Estimates for ideal, clean interfaces

crystal & theory & remark & ideal work of separation [J/m^2] \\
\hline
film of P$\bar{6}$2m CaAgAs(10$\bar{1}$0) on Pmn2$_1$ Cu$_2$MgSiS$_4$(010) & estimated r2SCAN+rVV10 & - & 0.89 \\
film of P4$_1$32 Ta$_3$Al$_2$C(100) on Fd$\bar{3}$m Ca$_2$Ta$_2$O$_7$(100) & estimated r2SCAN+rVV10 & this method failed a lab check: work of separation & 2.39 \\
film of P6/mmm YSi$_2$(11$\bar{2}$0) on Pm$\bar{3}$m ZrRh$_3$(110) & estimated r2SCAN+rVV10 & - & 4.21 \\
P-3m1 Sc2C(0001) on I4mm BaSrTi2O6(110) [perovskite (100)] & estimated r2SCAN+rVV10 & this method failed a lab check: work of separation & 2.83 \\
film of R$\bar{3}$m Bi$_3$Se$_4$(0001) on Fm$\bar{3}$m LaMg$_3$(100) & estimated r2SCAN+rVV10 & - & 2.37 \\
P63/mcm Y5Si3(0001) on P63/mmc Ti(0001) & estimated r2SCAN+rVV10 & - & 3 \\
film of Fm$\bar{3}$m NaBr(110) on F$\bar{4}$3m AgI(110) & estimated r2SCAN+rVV10 & - & 0.23 \\
film of I4/mmm SrO$_2$(001) on Fd$\bar{3}$m ZnAl$_2$S$_4$(100) & estimated r2SCAN+rVV10 & - & 0.33 \\
film of Fm$\bar{3}$m Co(111) on P$\bar{3}$m1 NiTe$_2$(0001) & estimated r2SCAN+rVV10 & - & 2.06 \\
film of I4/mcm Ir$_3$Si(110) on I4/mcm Hf$_2$Ge(101) & estimated r2SCAN+rVV10 & - & 5.53 \\
Fd-3m ScNi2(111) on C2/c CaAl4O7(110) & estimated r2SCAN+rVV10 & this method failed a lab check: work of separation & 2.2 \\
film of Fm$\bar{3}$m PbTe(110) on F$\bar{4}$3m Li$_2$AgSb(110) & estimated r2SCAN+rVV10 & - & 0.98 \\
film of Fm$\bar{3}$m Rb$_2$Se(110) on P4$_2$/mnm SnO$_2$(100) & estimated r2SCAN+rVV10 & - & 0.8 \\
film of R3m RbIO$_3$(11$\bar{2}$0) on Cc Ga$_2$Se$_3$(010) & estimated r2SCAN+rVV10 & - & 0.56 \\
film of Pmn2$_1$ Ag$_3$PSe$_4$(110) on Pmn2$_1$ AgCd$_2$GaS$_4$(110) & estimated r2SCAN+rVV10 & - & 0.58 \\
Pm-3m PrCd(111) on P-3m1 MgCl2(0001) & estimated r2SCAN+rVV10 & this method failed a lab check: work of separation & 0.29 \\